Source of all values: a machine-learned model estimating the named method's output, not calculations or measurements. Some random noise has been added.

Q: What is the estimated HSE06 hybrid DFT binding energy (positive if they attract) (between neutral defects) for interstitial Pt next to interstitial S in zinc-blende SiGe (F-43m, an ordered alloy)? A: 0.9 eV.
Question: For the Fe(110)-on-delafossite-structured PdCoO₂(011̄2) interface carrying Si at an areal density of 8.1 nm^-2 (remark: not checked against measurements), what is the work of separation in estimated r2SCAN meta-GGA? Answer: about 2.36 J/m2.
The binding energy (positive if they attract) (between neutral defects) that estimated HSE06 hybrid DFT assigns to the Ru–W complex (Ru_Si–W_Ge) in zinc-blende Si0.5Ge0.5 (ordered alloy structure) is 1.4 eV.
We consider the Pt_i defect at the buried interface of Gd (hcp)-covered SiGe(001) (remark: an idealized interface), for which the estimated r2SCAN meta-GGA segregation energy (dopant energy at the best interface site minus that inside the semiconductor) is -4.3 eV.
Estimated HSE06 hybrid DFT predicts the pairing energy (isolated defects minus complex) for neutral defects for interstitial F next to interstitial Pd in zinc-blende SiGe (F-43m, an ordered alloy) to be about 0.86 eV.
Modelling Mo (bcc) on SiGe(001) with O at an interstitial site at the interface (remark: an idealized interface) with estimated r2SCAN meta-GGA, one finds that the segregation energy (final minus initial energy as the dopant leaves the semiconductor interior for the best interface site) is -2.1 eV.
Modelling interstitial Co next to interstitial O in zinc-blende SiGe (F-43m, an ordered alloy) with estimated HSE06 hybrid DFT, one finds that the E_bind (neutral defects, energy cost of separating the pair) is 0.5 eV.
For a system consisting of a layer of In(101) on a substrate of FeB-structured TiSi(001) with 13.6 atoms/nm² of Mn sandwiched between them (remark: not checked against measurements), the estimated r2SCAN meta-GGA work of separation after relaxation is 2.76 J/m2.
